formula & symmetry & functional & result \\
\hline
Ta$_2$AlHf(10$\bar{1}$1) & P6$_3$/mmc & ML-r²SCAN & surface energy 2.3 J/m² \\
ordered Ga$_{0.5}$Al$_{2.5}$Sn$_2$ & P3 & ML-r²SCAN & predicted band gap 0.0 eV \\